monoclinic CdAg2As2S6 in #15, at a temperature of 300 K by ML-r2SCAN+rVV10 -> median group velocity vg of the heat carriers 1.67 km/s
orthorhombic KCsSe in #62, at a temperature of 300 K by ML-r2SCAN+rVV10 -> median group velocity vg of the heat carriers 1.32 km/s
AuAlSe2 in R-3m, at 300 K by ML-r²SCAN -> median group velocity vg of the heat carriers 2.48 km/s
tetragonal Sn2TeO6 in #136, at a temperature of 300 K by ML-r2SCAN+U -> median group velocity vg of the heat carriers 3.07 km/s
orthorhombic barium nitridoborate in #58, at a temperature of 300 K by ML-r²SCAN -> median group velocity vg of the heat carriers 1.88 km/s
rhombohedral Bi3In3TaTe13P3 in #148, at a temperature of 300 K by ML-r2SCAN+rVV10 -> median group velocity vg of the heat carriers 1.27 km/s
monoclinic Mo2ErLiO8 in #13, at a temperature of 300 K by ML-r²SCAN -> median group velocity vg of the heat carriers 2.08 km/s
orthorhombic Y2Se2S in #72, at a temperature of 300 K by ML-r2SCAN+rVV10 -> median group velocity vg of the heat carriers 2.25 km/s
Si8Te11 in Cm, at 300 K by ML-r2SCAN+rVV10 -> median group velocity vg of the heat carriers 1.35 km/s
trigonal scandium oxysulphide in #164, at a temperature of 300 K by ML-r²SCAN -> median group velocity vg of the heat carriers 4.01 km/s
tetragonal Ga2MgSiAs4 in #121, at a temperature of 300 K by ML-r2SCAN+rVV10 -> median group velocity vg of the heat carriers 2.63 km/s
orthorhombic silver metatitanate in #19, at a temperature of 300 K by ML-r²SCAN -> median group velocity vg of the heat carriers 1.59 km/s